Surrogate-model predictions

wurtzite GaN, first-neighbour pair formed by P occupying one N site and one Nb atom in place of a host Ga atom
functional: surrogate HSE06
stabilization energy of the pair in Nb_Ga(+2) + P_N(0) → Nb_Ga–P_N(+2): 0.14 eV

polar orthorhombic HfO2, Al_Hf-Li_i complex
functional: ML-HSE06
remark: shallow levels aren't counted
+1/0 level, VBM-referenced: 0.66 eV

α-Al2O3, K interstitial beside Ti at an Al site
functional: surrogate HSE06
remark: shallow levels aren't counted
0/-2 level, VBM-referenced: 7.91 eV

4H-SiC, interstitial Fe next to interstitial Ni
functional: ML-predicted HSE06
remark: shallow levels aren't counted
transition level above valence band (+1/0): 2.06 eV

bixbyite In2O3 [Ia-3], C on the In sublattice with I at a site normally held by O as its nearest neighbour
functional: ML-estimated HSE06
binding energy for C_In(+1) + I_O(+1) + 2 e⁻ → C_In–I_O(0): 1.17 eV

hafnon, HfSiO4, C on Si's site next to Sc on Hf's site
functional: ML-HSE06
energy lowering upon pairing, C_Si(-2) + Sc_Hf(-1) → C_Si–Sc_Hf(-3): -0.44 eV

AlN [P63mc], I(i)(+1), wurtzite
functional: surrogate HSE06
migration energy: 1.61 eV

β-Si3N4, one Na atom in an interstitial position paired with a single Sn atom replacing Si at nearest-neighbour distance
functional: surrogate HSE06
remark: shallow levels aren't counted
ε(-1/-3) referenced to the valence band edge: 5.62 eV

zinc-blende GaAs, La_Ga-S_As complex
functional: ML-estimated HSE06
energy released by the reaction La_Ga(0) + S_As(+1) → La_Ga–S_As(+1): 0.37 eV

monoclinic Ga2O3, nearest-neighbor pair of nitrogen in place of one oxygen atom and boron in place of one gallium atom
functional: estimated HSE06
binding energy of the pair in charge state +3: 1.36 eV

Si2N2O [Cmc21], Hf migration by the interstitial mechanism, orthorhombic, charge +1
functional: ML-r2SCAN
rate-limiting migration barrier: 1.08 eV

rock-salt MgO, nearest-neighbor pair of Re at a Mg site and B at a Mg site
functional: estimated HSE06
remark: shallow levels aren't counted
position of the -1/-2 level above the VBM: 6.35 eV

crystalline InGaZnO4, with Ga and Zn ordered in rows, Mg on Ga's site next to Sn on Ga's site
functional: ML-predicted HSE06
remark: shallow levels aren't counted
ε(+1/0) above the valence band maximum: 0.07 eV

α-quartz SiO2, Na substituting for Si next to the V_O defect
functional: surrogate HSE06
E_B (neutral): 5.51 eV

TiSi2 [Fddd], interstitial F atoms, C54
functional: ML-predicted r2SCAN
rate-limiting migration barrier: 0.93 eV

BN [F-43m], chlorine replacing a nitrogen atom next to an extra, interstitial manganese atom
functional: ML-estimated HSE06
remark: shallow levels aren't counted
position of the 0/-1 level above the VBM: 5.6 eV

anatase TiO2 [I41/amd], complex of an empty Ti lattice site and Se substituting for O at nearest-neighbour separation
functional: surrogate HSE06
remark: shallow levels aren't counted
ε(+2/+1) − E_V: 2.18 eV

Al [Fm-3m], Te on the Al site paired with a Al vacancy, fcc
functional: estimated r2SCAN
migration barrier: 0.99 eV

ZrO2 [P21/c], interstitially diffusing C carrying total charge +2, monoclinic
functional: ML-predicted r2SCAN
kinetic barrier to long-range diffusion: 1.27 eV

HfZrO4 [Pc], complex of La substituting for Hf and Na in place of one Zr atom, an ordered alloy
functional: ML-estimated HSE06
remark: shallow levels aren't counted
0/-1 ionization level above the VBM: 1.02 eV

ZrSiO4 [I41/amd], interstitial In atom, q = +1, zircon-type
functional: ML-estimated HSE06
migration barrier: 0.21 eV

ZnO, Ni(i) [+1], wurtzite
functional: surrogate r2SCAN
diffusion barrier: 0.43 eV

bixbyite Y2O3, Te in interstitial configuration carrying total charge +4
functional: surrogate HSE06
rate-limiting migration barrier: 2.19 eV

AlAs, diffusing Sr interstitials with charge +2, zinc-blende
functional: ML-predicted HSE06
rate-limiting migration barrier: 1.61 eV